Estimated by a model fitted to DFT

Calculations on F<sub>i</sub> migration in wurtzite zinc(II) oxide (+1 charge state) with estimated HSE06 hybrid DFT yield a migration barrier of 1.83 eV.